# Learned estimates of DFT results for known or invented materials

Calculations on Co2Sc2MgCaF16 (C2/m, #12) with ML-DFT-r2SCAN yield an energy separation between the two lowest conduction bands of 0.05 eV.

Calculations on Sb3UO8 (I2_13, #199) with ML-DFT-r2SCAN yield an energy separation between the two lowest conduction bands of 0.02 eV.

With ML-r2SCAN+rVV10, we obtain for PbS2 (Pnnm) an energy separation between the two lowest conduction bands of 0.20 eV.

Calculations on Ta2AsPO10 (P4/n, #85) with ML-DFT-r2SCAN yield an energy separation between the two lowest conduction bands of 0.06 eV.

Calculations on Cs2GeI2Cl2 (I4/mmm) with ML-r2SCAN+rVV10 yield an energy separation between the two lowest conduction bands of 0.09 eV.

Calculations on Mo2TlKO8 (P-3, #147) with ML-DFT-r2SCAN yield an energy separation between the two lowest conduction bands of 1.35 eV.

With ML-DFT-r2SCAN, we obtain for GaCuTeSe (Cc, #9) an energy separation between the two lowest conduction bands of 1.04 eV.

Calculations on ScMg2PN4 (Pmn2_1, #31) with ML-DFT-r2SCAN yield an energy separation between the two lowest conduction bands of 0.12 eV.

With ML-DFT-r2SCAN, we obtain for Au2CaTe2 (Fddd, #70) an energy separation between the two lowest conduction bands of 0.14 eV.

With ML-DFT-r2SCAN, we obtain for SnLaF7 (P2_1, #4) an energy separation between the two lowest conduction bands of 0.34 eV.

With ML-r2SCAN+rVV10, we obtain for Si3H7MnS (P2_12_12_1, #19) an energy separation between the two lowest conduction bands of 0.01 eV.

With ML-r2SCAN+rVV10, we obtain for RbNaN2H4 (Pm, #6) an energy separation between the two lowest conduction bands of 1.97 eV.

Calculations on Li(XeF2)3(SbF6) (P21) with ML-r2SCAN+rVV10 yield an energy separation between the two lowest conduction bands of 0.13 eV.

With ML-r2SCAN+rVV10, we obtain for C6H18N2O6S2Zn (C2/c) an energy separation between the two lowest conduction bands of 0.04 eV.

Calculations on Sn2Pt2NbY (Pmn2_1, #31) with ML-DFT-r2SCAN yield an energy separation between the two lowest conduction bands of 0.00 eV.

With ML-r2SCAN+rVV10, we obtain for TlRb2KCl4 (P2/m, #10) an energy separation between the two lowest conduction bands of 0.80 eV.

With ML-r2SCAN+rVV10, we obtain for C16H22O14Ge4Sc2 (P-1, #2) an energy separation between the two lowest conduction bands of 0.11 eV.

Calculations on Cr13H14FBrN2 (P-1) with ML-r2SCAN+rVV10 yield an energy separation between the two lowest conduction bands of 0.09 eV.

Calculations on Al2Sr2BaAs4 (C2/m, #12) with ML-r2SCAN+rVV10 yield an energy separation between the two lowest conduction bands of 0.85 eV.

Calculations on BiK3As6S12 (P-3, #147) with ML-r2SCAN+rVV10 yield an energy separation between the two lowest conduction bands of 0.15 eV.

With ML-r2SCAN+rVV10, we obtain for Bi9CaLi25 (P6_3/mcm, #193) an energy separation between the two lowest conduction bands of 0.15 eV.

Calculations on AlSb2Te2ICl4 (C2/c, #15) with ML-r2SCAN+rVV10 yield an energy separation between the two lowest conduction bands of 0.40 eV.

Calculations on Ba2B2AsPO10 (P3221) with ML-DFT-r2SCAN yield an energy separation between the two lowest conduction bands of 0.87 eV.

Calculations on LiIO3 (Pbca) with ML-r2SCAN+rVV10 yield an energy separation between the two lowest conduction bands of 0.01 eV.

Calculations on Ti2MgCaS6 (R3, #146) with ML-DFT-r2SCAN yield an energy separation between the two lowest conduction bands of 0.05 eV.

With ML-r2SCAN+rVV10, we obtain for K6AsP (P-6m2) an energy separation between the two lowest conduction bands of 1.96 eV.

With ML-r2SCAN+rVV10, we obtain for FrRb3Ca4LuP5 (P-1) an energy separation between the two lowest conduction bands of 0.39 eV.

Calculations on O23H18Li2N12 (P1, #1) with ML-r2SCAN+rVV10 yield an energy separation between the two lowest conduction bands of 0.08 eV.

Calculations on ThCdN2 (C2/m, #12) with ML-DFT-r2SCAN yield an energy separation between the two lowest conduction bands of 0.97 eV.

With ML-DFT-r2SCAN, we obtain for InAl4As5 (P21/m) an energy separation between the two lowest conduction bands of 0.03 eV.

With ML-DFT-r2SCAN, we obtain for Na3ZnB5O10 (P21/c) an energy separation between the two lowest conduction bands of 0.50 eV.

With ML-DFT-r2SCAN, we obtain for Cu2GeSb2Se5 (Pnma) an energy separation between the two lowest conduction bands of 0.01 eV.